Surrogate-model predictions

According to estimated HSE, the Cl–Ge complex (Cl_O–Ge_Al) in alpha-aluminium oxide (remark: shallow levels aren't counted) has a transition level ε(0/-1) measured down from the CBM of 1.02 eV.
According to ML-HSE, the Si–Na complex (Si_Hf–Na_i) in monoclinic hafnium dioxide (P2_1/c, No. 14) has an association energy for (Si_Hf-Na_i)^{×} from Si_Hf′ + Na_i^{•} (isolated defects minus complex) of 1.07 eV.
According to ML-predicted r²SCAN, diffusion of the O_Si-v_Si complex in 4H-carborundum (+2 charge state) has a migration barrier of 7.19 eV.
At the ML-predicted HSE level, Pd interstitial migration in ordered zinc blende In0.5Ga0.5As (+2 charge state) shows a migration barrier of 0.55 eV.
At the surrogate HSE level, the Re–Cu complex (Re_Zr–Cu_i) in ordered Hf0.5Zr0.5O2 (Pc, No. 7) (alloy in an ordered configuration) shows an association energy for (Re_Zr-Cu_i)^{••••} from Re_Zr^{•••} + Cu_i^{•} (isolated defects minus complex) of 0.06 eV.
At the ML-estimated HSE level, P on N's site next to interstitial H in wurtzite AlN (P63mc) (remark: shallow levels aren't counted) shows a transition level ε(+3/+1) measured from the VBM of 0.1 eV.
At the ML-estimated HSE level, Be on Ge's site next to Cl on Ge's site in diamond-cubic Ge (Fd-3m) shows an association energy for neutral defects (isolated defects minus complex) of 2.49 eV.
According to ML-predicted HSE, the C–Si complex (C_B–Si_B) in hexagonal boron nitride has an association energy for (C_B-Si_B)^{••} from C_B^{•} + Si_B^{•} (isolated defects minus complex) of -0.9 eV.
According to ML-HSE, As interstitial migration in orthorhombic yttrium trifluoride (-1 charge state) has a migration barrier of 0.66 eV.
At the ML-HSE level, As on Ge's site next to C on Ge's site in rutile GeO2 (P42/mnm) shows an association energy for neutral defects (isolated defects minus complex) of 0.48 eV.
At the ML-HSE level, In on Y's site next to interstitial H in cubic Y2O3 (Ia-3) (remark: shallow levels aren't counted) shows a transition level ε(-1/-2) measured from the VBM of 5.52 eV.
At the surrogate HSE level, the Ta–Be complex (Ta_Zr–Be_i) in monoclinic zirconium oxide (P2_1/c, No. 14) shows an association energy for Fermi level at the host's own trapped hole's level (isolated defects minus complex) of -0.25 eV.
According to surrogate HSE, Lu on Si's site next to interstitial O in alpha-quartz SiO2 (P3221) has an association energy for (Lu_Si-O_i)^{•} from Lu_Si^{×} + O_i^{•} (isolated defects minus complex) of 1.99 eV.
At the ML-predicted HSE level, the Cl–H complex (Cl_O–H_i) in rutile stannic oxide (P4_2/mnm, No. 136) shows an association energy for neutral defects (isolated defects minus complex) of -0.26 eV.
According to surrogate HSE, the Cu–Li complex (Cu_i–Li_i) in monoclinic gallia has an association energy for n-type limit, E_F = E_c (isolated defects minus complex) of 0.89 eV.
At the estimated HSE level, the Ti–vacancy complex (Ti_Ga–v_Ga) in zinc blende gallium(III) arsenide (F-43m, No. 216) shows an association energy for (Ti_Ga-v_Ga)^{×} from Ti_Ga^{•} + v_Ga′ (isolated defects minus complex) of 0.54 eV.
At the ML-predicted HSE level, S interstitial migration in bulk 2H-tungsten(IV) selenide (-2 charge state) shows a migration barrier of 1.48 eV.
According to ML-estimated r²SCAN, Fe migration by the interstitial mechanism in ZnO (P63mc) (wurtzite, charge +3) has a migration barrier of 0.97 eV.
At the surrogate HSE level, C on Ti's site next to Zn on Ti's site in rutile TiO2 (P42/mnm) shows an association energy for (C_Ti-Zn_Ti)^{•} from C_Ti^{•} + Zn_Ti^{×} (isolated defects minus complex) of 0.75 eV.
At the ML-estimated r²SCAN level, Cr migration by the interstitial mechanism in InP (F-43m) (zinc-blende, charge +2) shows a migration barrier of 0.96 eV.
At the estimated r²SCAN level, diffusion of the N_O-v_O complex in wurtzite beryllia (+3 charge state) shows a migration barrier of 2.43 eV.
At the ML-estimated HSE level, Be on La's site next to Ga on La's site in hexagonal La2O3 (P-3m1) (remark: shallow levels aren't counted) shows a transition level ε(+2/+1) measured from the VBM of 0.55 eV.
At the ML-HSE level, the In–W complex (In_Si–W_Si) in zinc blende Si0.5Ge0.5 (alloy in an ordered configuration) (remark: shallow levels aren't counted) shows a transition level ε(0/-1) measured from the VBM of 0.94 eV.
According to estimated HSE, interstitial H next to interstitial Na in diamond cubic Si (Fd-3m) has an association energy for p-type limit, E_F = E_v (isolated defects minus complex) of -0.32 eV.
At the estimated r²SCAN level, diffusion of the Au_Ti-v_Ti complex in C54 titanium disilicide shows a migration barrier of 4.67 eV.
According to ML-estimated r²SCAN, W interstitial migration in zinc blende cadmium(II) telluride (+2 charge state) has a migration barrier of 0.96 eV.
At the surrogate HSE level, the Cd–Nb complex (Cd_Si–Nb_Si) in β-trisilicon tetranitride (P6_3/m, No. 176) shows an association energy for neutral defects (isolated defects minus complex) of 3.36 eV.
At the surrogate HSE level, Cd migration by the interstitial mechanism in SrTiO3 (I4/mcm) (tetragonal, charge +2) shows a migration barrier of 0.97 eV.
At the ML-estimated r²SCAN level, vanadium interstitial migration in zinc blende ZnS (+1 charge state) shows a migration barrier of 0.96 eV.